Output of a DFT surrogate for known or invented materials (not calculations).

Within ML-DFT (r2SCAN), Ra6Ni4NTl3Sn (P-6m2) is found to have a mean interband ε2 from 800 to 2500 nm of 23.2.

Within ML-DFT (r2SCAN), Pd6W (Cmcm) is found to have a mean interband ε2 from 800 to 2500 nm of 57.0.

Within ML-DFT (r2SCAN), In2Ba8Si (C2/m) is found to have a mean interband ε2 from 800 to 2500 nm of 20.1.

Within ML-DFT (r2SCAN), LaCo3Sn (I4mm) is found to have a mean interband ε2 from 800 to 2500 nm of 37.9.

Ru4Y3Si4 (I4/mmm) was studied in ML-DFT (r2SCAN), where its mean interband ε2 from 800 to 2500 nm equals 25.3.

Ga5Rh6Ta (Cmmm) was studied in ML-DFT (r2SCAN), where its mean interband ε2 from 800 to 2500 nm equals 23.1.

Within ML-DFT (r2SCAN), Al3BiAu4 (Pm-3m) is found to have a mean interband ε2 from 800 to 2500 nm of 54.4.

GaRh5Y6 (Immm) was studied in ML-DFT (r2SCAN), where its mean interband ε2 from 800 to 2500 nm equals 38.4.

Within ML-DFT (r2SCAN), Mg21Sn4Pt5 (Pbca) is found to have a mean interband ε2 from 800 to 2500 nm of 42.4.

Within ML-DFT (r2SCAN), Nb4Ca3O12 (Im-3) is found to have a mean interband ε2 from 800 to 2500 nm of 1.5.

Nb3Hf5Y10Si2 (P4/mmm) was studied in ML-DFT (r2SCAN), where its mean interband ε2 from 800 to 2500 nm equals 41.8.

Within ML-DFT (r2SCAN), AlAg2Sr2 (Immm) is found to have a mean interband ε2 from 800 to 2500 nm of 35.9.

Within ML-DFT (r2SCAN), MoIn6Ge (Pm-3) is found to have a mean interband ε2 from 800 to 2500 nm of 43.8.

SnAu2Y (P6_3/mmc) was studied in ML-DFT (r2SCAN), where its mean interband ε2 from 800 to 2500 nm equals 31.2.

Within ML-DFT (r2SCAN), Co2Hf2Sc3 (C2/m) is found to have a mean interband ε2 from 800 to 2500 nm of 35.0.

Within ML-DFT (r2SCAN), Au2MgNi (P4/mmm) is found to have a mean interband ε2 from 800 to 2500 nm of 41.5.

Sc2Pt2InMg3 (Cm) was studied in ML-DFT (r2SCAN), where its mean interband ε2 from 800 to 2500 nm equals 38.9.

AuBaO2 (Pmma) was studied in ML-DFT (r2SCAN), where its mean interband ε2 from 800 to 2500 nm equals 0.1.

Rh3LaBa7 (Cm) was studied in ML-DFT (r2SCAN), where its mean interband ε2 from 800 to 2500 nm equals 22.2.

Within ML-DFT (r2SCAN), AuRh4Nb5 (P4/mmm) is found to have a mean interband ε2 from 800 to 2500 nm of 39.0.

Al2Zr7BTeN2 (P-42m) was studied in ML-DFT (r2SCAN), where its mean interband ε2 from 800 to 2500 nm equals 30.4.

Within ML-DFT (r2SCAN), RhGaIn2LaCa5 (P-3m1) is found to have a mean interband ε2 from 800 to 2500 nm of 34.5.

Within ML-DFT (r2SCAN), RhLa2OC (P4/mmm) is found to have a mean interband ε2 from 800 to 2500 nm of 12.2.

Within ML-DFT (r2SCAN), Ag2ZrIn (Fm-3m) is found to have a mean interband ε2 from 800 to 2500 nm of 12.7.